# ML estimates for possibly hypothetical materials (not simulated directly)

Q: What does ML-r2SCAN+rVV10 give for orthorhombic KLiMn<sub>3</sub>S<sub>4</sub> in Pmc2<sub>1</sub>, no. 26 (remark: without LO-TO splitting)?
A: The highest phonon wavenumber at q = 0 (without LO–TO splitting) is 398 1/cm.